A fitted model's guesses for known or invented materials (not first-principles results)

When AsO4P (space group Cmcm) is calculated with ML-PBEsol+U, the electronic polarisability is 8.6 Å³ per formula unit.
When F6KLiTh (space group P-3) is calculated with ML-hybrid DFT (HSE06), the electronic polarisability is 8.5 Å³ per formula unit.